Surrogate-model predictions

zinc-blende SiGe, one Cu atom in an interstitial position and In substituting for Si side by side, an ordered alloy
functional: ML-estimated HSE06
pair binding energy at total charge 0: 0.47 eV

zircon-type HfSiO4, nearest-neighbor pair of a vacant O site and a Mg_Si substitution
functional: surrogate HSE06
remark: shallow levels aren't counted
+2/0 ionization level above the VBM: 0.94 eV

wurtzite AlN, Mn on Al's site next to O on N's site
functional: ML-predicted HSE06
remark: shallow levels aren't counted
energy of the +2/+1 transition below the conduction band bottom: 5.09 eV

zinc-blende AlAs, Mo atom at an interstitial site carrying total charge +3
functional: ML-estimated r2SCAN
migration enthalpy: 1.8 eV